Estimated by a model fitted to DFT

| formula | method | remark | result |
|---|---|---|---|
| tetragonal Ni3P(100)/MoSi2-type TaNi2(112) junction | ML-r2SCAN+rVV10 | - | ideal work of separation (W_sep) 4.91 J/m2 |
| tetragonal Hf2Si(211)/1T-PtTe2(0001) junction | ML-r2SCAN+rVV10 | - | ideal work of separation (W_sep) 1.66 J/m2 |
| rhombohedral KLaO2(0001)/rhombohedral CsICl2(11-20) junction | ML-r2SCAN+rVV10 | - | ideal work of separation (W_sep) 0.49 J/m2 |
| Pb(111)/SnO(001) (litharge structure) | ML-r2SCAN+rVV10 | this method failed a lab check: a work of adhesion's change between two substrates | separation work 0.37 J/m2 |
| α-V3S(110)/hexagonal Cd(0001) junction | ML-r2SCAN+rVV10 | - | ideal work of separation (W_sep) 1.59 J/m2 |
| Pmmn Cu3Al(001) on Fd-3m MgCu2(111) | ML-r2SCAN+rVV10 | - | ideal work of separation (W_sep) 3.27 J/m2 |
| hexagonal NbN(10-10)/1:2 ordered perovskite Ba3MgNb2O9(01-11) junction | ML-r2SCAN+rVV10 | this method failed a lab check: work of separation | ideal work of separation (W_sep) 1.76 J/m2 |
| fluorite-type NiSi2(110)/cubic Nb3Pt(110) junction | ML-r2SCAN+rVV10 | - | ideal work of separation (W_sep) 4.64 J/m2 |
| cubic CoSi2(111)/Td-TaIrTe4(001) junction | ML-r2SCAN+rVV10 | - | ideal work of separation (W_sep) 0.58 J/m2 |
| Fm-3m Al(110) on P6/mmm LaCu2(10-11) | ML-r2SCAN+rVV10 | - | ideal work of separation (W_sep) 2.47 J/m2 |
| P3112 V6C5(0001) on R-3 ZnGeO3(0001) | ML-r2SCAN+rVV10 | this method failed a lab check: work of separation | ideal work of separation (W_sep) 1.27 J/m2 |
| cubic BaMoO3(100)/oP10-CrB4(100) junction | ML-r2SCAN+rVV10 | - | ideal work of separation (W_sep) 3.78 J/m2 |
| tetragonal Ta2Si(211)/tetragonal PdHg(111) junction | ML-r2SCAN+rVV10 | - | ideal work of separation (W_sep) 3.46 J/m2 |
| cubic CoSi2(110)/rutile IrO2(100) junction | ML-r2SCAN+rVV10 | - | ideal work of separation (W_sep) 3.66 J/m2 |
| cubic Fe(110)/monoclinic In6S7(100) junction | ML-r2SCAN+rVV10 | this method failed a lab check: work of separation | ideal work of separation (W_sep) 2.24 J/m2 |
| trigonal Ti6O(0001)/fcc Rh(100) junction | ML-r2SCAN+rVV10 | - | ideal work of separation (W_sep) 6.56 J/m2 |
| cubic HfW2(100)/cubic MgSe(100) junction | ML-r2SCAN+rVV10 | this method failed a lab check: work of separation | ideal work of separation (W_sep) 2.46 J/m2 |
| MAX-phase V2GaC(0001)/cubic ZrMo2(111) junction | ML-r2SCAN+rVV10 | - | ideal work of separation (W_sep) 5.27 J/m2 |
| Pm-3m Ti3AlN(100) on Cmcm SrSn(111) | ML-r2SCAN+rVV10 | - | ideal work of separation (W_sep) 1.58 J/m2 |
| fcc Ac(100)/orthorhombic YSi(001) junction | ML-r2SCAN+rVV10 | - | ideal work of separation (W_sep) 1.66 J/m2 |
| Au(111)/Nb2C(01−11) (anti-CdI2 structure) | ML-r2SCAN+rVV10 | this method has passed no lab check, and failed one on pairs that react | separation work 3 J/m2 |
| Be(0001)/W2B(101) (CuAl2 structure) | ML-r2SCAN+rVV10 | this method has passed no lab check, and failed one on pairs that react | separation work 4.57 J/m2 |
| cubic V3Sb(100)/tetragonal Mn2Au(001) junction | ML-r2SCAN+rVV10 | - | ideal work of separation (W_sep) 4.23 J/m2 |
| cubic RuAl(110)/tetragonal La2O2Te(103) junction | ML-r2SCAN+rVV10 | this method failed a lab check: work of separation | ideal work of separation (W_sep) 1.48 J/m2 |